According to ML-r2SCAN+rVV10, amorphous Sn18As18Nb10Te54 (remark: a learned potential made the glass) has a density (d) of 5.7 g/cm3.
According to ML-r2SCAN+U, triclinic CdCu<sub>4</sub>NiGe<sub>2</sub>O<sub>10</sub> (100) (P-1) has a surface energy σ of 0.9 J/m^2.
At the ML-r2SCAN+rVV10 level, a NbN(100) contact to GaS monolayer shows an ideal work of separation (unrelaxed) of 1.1 J/m^2.
At the ML-r2SCAN+rVV10 with HSE06 band edges level, a missing Ga atom in orthorhombic Sr<sub>2</sub>YGaS<sub>5</sub> (Cmc2<sub>1</sub>) (remark: further charges may be stable) shows a (−1/0) level relative to the valence band maximum of 1.1 eV.
At the ML-r2SCAN+rVV10 with HSE06 band edges level, BeTe(110) on TiS<sub>3</sub>(001) shows a valence band offset ΔE<sub>v</sub> (positive if lower in TiS<sub>3</sub>) of 0.4 eV.
According to ML-r2SCAN+rVV10, Si-Zr-Ge-O glass (cation ratio Si:Zr:Ge = 44:42:14) (remark: a learned potential made the glass) has a Young's modulus E of 81 GPa.
At the ML-r2SCAN level, triclinic Cd<sub>2</sub>SiTePb<sub>2</sub>S<sub>8</sub>O<sub>33</sub> (P-1) shows an E<sub>f</sub> of -1.5 eV/atom.
According to ML-r2SCAN, a crystalline HfNbC<sub>2</sub>/HfO<sub>2</sub> stack (remark: a learned potential made the glass; this method failed a lab check) has an EWF of 4.0 eV.